Surrogate-model predictions:

Calculations on a Hf5Si3 contact to Si(111) with ML-r2SCAN with HSE06 band edges (remark: this method failed a lab check) yield a φBn of 0.43 eV.
With ML-r2SCAN+D3, we obtain for amorphous Ge70Se30 (remark: a learned potential made the glass) a form. energy of -0.04 eV per atom.
With ML-r2SCAN, we obtain for C14H16O3S (P-1) a K0 of 10.3 GPa.
With ML-r2SCAN+rVV10, we obtain for C5H5ClN2 (P21/c) (remark: without LO-TO splitting) a highest phonon wavenumber at q = 0 (without LO–TO splitting) of 3255 cm⁻¹.
Calculations on a-Al0.48Ga0.26P0.16Mg0.1O1.61 with ML-r2SCAN+rVV10 (remark: a learned potential made the glass) yield a mass density of 3.48 g/cm3.
With ML-r2SCAN+rVV10, we obtain for a film of hexagonal Zn(0001) on tetragonal Sr4P2O(001) (remark: this method failed a lab check) an ideal work of separation (W_sep) of 0.92 J m-2.
Calculations on CoAsOsS2 (P21/m) with ML-r2SCAN+rVV10 yield a formation enthalpy of -0.31 eV per atom.
With ML-r2SCAN+U, we obtain for Na2Co5Mo4O16Br4 (P-1) a shear elastic modulus of 21.9 GPa.